Estimates for ideal, clean interfaces

formula; method; work of separation [J/m²]
YGe3(010)/VRh3(110); ML-estimated r2SCAN+rVV10; 4.35